Calculated results with some random noise added

Task: estimate the approximate HSE06 result for a complex of N replacing an O atom and a vacancy on the O site in rutile GeO2 (P42/mnm).
Answer: E(+1/-1) − E_VBM 3.39 eV

Q: What does approximate r2SCAN give for the Sr_Zr–V_Zr complex in charge state -6 in monoclinic ZrO2 (remark: The guest and the vacancy have formal charges of one sign, so they may repel, and be kept together only by the definition)?
A: The migration enthalpy (along [0 1 0]) is 2.91 eV.

Task: estimate the approximate HSE06 result for a carbon atom occupying a nitrogen site beside aluminum substituting for silicon in β-Si3N4.
Answer: transition level below conduction band (+1/0) 5.77 eV

Q: What does approximate HSE06 give for C on O's site next to Hf on In's site in bixbyite In2O3 (Ia-3) (remark: the host may rearrange around C_O–Hf_In(+5); C_O–Hf_In(+5) may not be converged; the host may rearrange around C_O(+4))?
A: The complex binding energy for total charge +5 is -1.81 eV.

Q: What does approximate HSE06 give for the Hf_Al-O_i complex in α-Al2O3 (remark: the host may rearrange around Hf_Al–O_i(-2))?
A: The depth of the -1/-2 level below the CBM is 0.21 eV.

Q: What does approximate HSE06 give for the Sn_Ge-Li_i complex in germanium?
A: The binding energy (positive if they attract) (between neutral defects) is -0.01 eV.

Q: What does approximate HSE06 give for the first-neighbour pair formed by a single Si vacancy and a single F atom replacing O in sinoite (Si2N2O) (remark: v_Si(-3) may not be converged; v_Si can rearrange into a lower defect)?
A: The pair binding energy at total charge -2 is 4.84 eV.

Q: What does approximate HSE06 give for a nearest-neighbor pair of F substituting for O and Ba in place of one Hf atom in monoclinic HfO2 (P21/c)?
A: The -1/-3 ionization level above the VBM is 5.73 eV.

Task: estimate the approximate HSE06 result for a complex of a N_O substitution and Sr at a La site in rhombohedral LaAlO3.
Answer: ε(+3/+2) referenced to the valence band edge 0.51 eV

Q: What does approximate HSE06 give for Zn substituting for Ga adjacent to the Ga interstitial in α-GaN (remark: Zn_Ga–Ga_i(+2) has rearranged away from the named sites)?
A: The fixed-charge binding energy for Zn_Ga(-1) + Ga_i(+3) → Zn_Ga–Ga_i(+2) is 3.38 eV.

Task: estimate the approximate r2SCAN result for migration of interstitial lithium in C (Fd-3m) (diamond-cubic, charge +1).
Answer: migration enthalpy (in all three dimensions) 1.78 eV

Q: What does approximate HSE06 give for O substituting for C next to a S atom occupying a C site in 4H-SiC?
A: The binding energy in the neutral charge state is 0.73 eV.

Task: estimate the approximate HSE06 result for the 1NN complex of C at a site normally held by Si with the C-on-O substitution in α-quartz SiO2.
Answer: binding energy of the +2 complex 3.96 eV

Task: estimate the approximate HSE06 result for H in interstitial configuration in charge state +1 in zircon, ZrSiO4.
Answer: migration enthalpy (along [0 0 1]) 0 eV

Q: What does approximate HSE06 give for Be on the B sublattice and an empty N lattice site on neighbouring sites in bulk hexagonal BN?
A: The thermodynamic charge transition level (-1/-2) from the valence band is 5.38 eV.

Task: estimate the approximate r2SCAN result for interstitially diffusing Be in the +2 charge state in ZnS (zinc-blende).
Answer: migration barrier (in all three dimensions) 1.34 eV

Q: What does approximate HSE06 give for a complex of a lithium atom occupying a gallium site and a zirconium atom occupying a gallium site in β-Ga2O3?
A: The binding energy (positive if they attract) (Li_Ga(+1) + Zr_Ga(+1) → Li_Ga–Zr_Ga(+2)) is -0.12 eV.

Q: What does approximate HSE06 give for sodium on the magnesium site in MgO (Fm-3m)?
A: The 0/-1 charge-state transition energy above the VBM is 0.19 eV.

Q: What does approximate HSE06 give for the nearest-neighbour configuration of B occupying one Ga site and a single Te atom replacing As in zinc-blende GaAs (F-43m)?
A: The binding energy of the complex formed via B_Ga(0) + Te_As(+1) → B_Ga–Te_As(+1) is -0.4 eV.

Task: estimate the approximate HSE06 result for a nearest-neighbor pair of a Sc atom occupying an Al site and Be in place of one Al atom in w-AlN.
Answer: +1/0 thermodynamic level below the CBM 4.94 eV

Task: estimate the approximate HSE06 result for a single Se atom replacing P and Se substituting for P on neighbouring sites in ZB InP.
Answer: energy released by the reaction Se_P(+1) + Se_P(+1) → Se_P–Se_P(+2) -0.19 eV

Q: What does approximate HSE06 give for a nearest-neighbor pair of a H interstitial and substitutional Sn on the In sublattice in CuAu-I ordered InGaAs2 (P-4m2) (an ordered alloy)?
A: The transition level above valence band (+2/0) is 0.48 eV.

Task: estimate the approximate HSE06 result for Ga on Hf's site next to Ta on Hf's site in HfZrO4 (Pc) (an ordered alloy) (remark: some electrons of Ga_Hf–Ta_Hf(-4) may be the host's own; the host may rearrange around Ga_Hf–Ta_Hf(-4)).
Answer: CBM-referenced depth of ε(-2/-4) 0.64 eV

Q: What does approximate HSE06 give for an extra, interstitial O atom in cubic Y2O3 (Ia-3)?
A: The depth of the +1/0 level below the CBM is 5.11 eV.

Q: What does approximate HSE06 give for migration of interstitial H in WSe2 (P63/mmc) (bulk 2H, charge +1)?
A: The migration enthalpy (within the (0 0 1) plane) is 1.07 eV.

Task: estimate the approximate HSE06 result for a complex of a carbon atom occupying a silicon site and an O_i interstitial in silicon.
Answer: neutral binding energy 0.39 eV

Task: estimate the approximate r2SCAN result for In(Al) diffusing via V(Al), q = -3 in AlAs (F-43m) (zinc-blende).
Answer: energy barrier for diffusion (excluding formation) (in all three dimensions) 1.86 eV